Machine-learning estimates, not calculations

| Formula | Functional | Remark | Work per unit area to separate the interface into two free surfaces [J m-2] |
|---|---|---|---|
| I4/mcm Ta2B(211) on Pnnm InS(010) | surrogate r2SCAN+rVV10 | this method failed a lab check: work of separation | 2.9 |
| Ir$_2$Si(001) (Pnma) on CuAu(001) (P4/mmm) | surrogate r2SCAN+rVV10 | - | 3.7 |